Rough figures, taken from calculations and perturbed at random.

The approximate r2SCAN+rVV10 with HSE06 band edges functional places the CBO (antimonene relative to MoS$_{2}$) for the 2D heterostructure antimonene/MoS$_{2}$ at 0.54 eV.
Note that the approximate dielectric-dependent hybrid with spin–orbit coupling VBO (La$_{0.5}$Bi$_{0.5}$Al$_{0.75}$Sc$_{0.25}$O$_{3}$ relative to NaTa$_{0.75}$Nb$_{0.25}$O$_{3}$) for La$_{0.5}$Bi$_{0.5}$Al$_{0.75}$Sc$_{0.25}$O$_{3}$/NaTa$_{0.75}$Nb$_{0.25}$O$_{3}$, (001) orientation, at the in-plane lattice constant of NaTa$_{0.75}$Nb$_{0.25}$O$_{3}$ is about 0.37 eV.
The table lists the approximate r2SCAN solute segregation energy ΔE$_{seg}$ referenced to a bulk-like site in Si for Li as an interstitial at the interface of Ge on Si(110) (1.59×10¹⁴ per cm²) as -0.03 eV.
With approximate r2SCAN+rVV10 with HSE06 band edges, the VBO (PtTe$_{2}$ relative to PdS$_{2}$) for the 2D heterostructure PdS$_{2}$/PtTe$_{2}$ (remark: this method failed a lab check: barrier for holes) is about 1.44 eV.
The reversible work of separation per unit interface area for BL Ta$_{2}$MoS$_{6}$ (remark: this method failed a lab check: work of separation), according to approximate r2SCAN+rVV10, is 0.5 J m⁻².
The approximate r2SCAN value of the vacancy–solute binding energy (positive values indicate attraction) for vacancy-assisted diffusion of substitutional molybdenum on platinum sites in Pt is 0.06 eV.
Here the VBO (SiO$_{2}$ relative to CaPtO$_{3}$) for a SiO$_{2}$(001) (P4$_{1}$2$_{1}$2)/CaPtO$_{3}$(110) (Cmcm) heterostructure is given by approximate r2SCAN+rVV10 with HSE06 band edges as about -2.56 eV.
Result for a B$_{\mathrm{Ga}}$-In$_{\mathrm{Ga}}$ pair in gallium arsenide GaAs, approximate r2SCAN level, E(d = 5.67 Å) − E(nearest pair) for q = 0 (lowest found): about 0.12 eV.
For Si in place of Al or In at the interface of In0.5Al0.5As on InP(001) (1.43×10¹⁴ per cm²), approximate r2SCAN gives the interfacial segregation energy relative to bulk In$_{0.5}$Al$_{0.5}$As as about -0.28 eV.
